These calculated values have been blurred a little, so none is exact

Within approximate HSE06 hybrid DFT, a nearest-neighbor N_O–La_Hf pair in monoclinic HfO2 (P2_1/c, #14) (remark: the host may rearrange around La_Hf–N_O(+3)) is found to have an Eb for (La_Hf–N_O)³⁺ formed from La_Hf⁻ + N_O⁴⁺ (> 0 is attractive) of 1.66 eV.